Learned estimates of DFT results for real and hypothetical materials (not first-principles results):

tungsten carbide-type TaN(10−10)–Pt(001) interface by ML-r2SCAN+rVV10 => equilibrium interfacial distance d_0 1.9 angstrom
MgAl2O4(001)–Cu(001) interface by ML-r2SCAN+rVV10 => equilibrium interfacial distance d_0 2.3 angstrom
GaPO4(01−12)–Sr(111) interface by ML-r2SCAN+rVV10 => equilibrium interfacial distance d_0 1.1 angstrom
Sn(100) on In2O3(11−20) (corundum structure) by ML-r2SCAN+rVV10 => equilibrium interfacial distance d_0 2.0 angstrom
N-terminated Ta2N(−12−11)–CuPd(110) interface by ML-r2SCAN+rVV10 => equilibrium interfacial distance d_0 1.4 angstrom
VN(110)–TiN(001) interface by ML-r2SCAN+rVV10 => equilibrium interfacial distance d_0 2.0 angstrom
TiN(001) on RuO2(110) (rutile structure) by ML-r2SCAN+rVV10 => equilibrium interfacial distance d_0 1.7 angstrom
quartz-type GeO2(0001)–Cd(0001) interface by ML-r2SCAN+rVV10 => equilibrium interfacial distance d_0 3.2 angstrom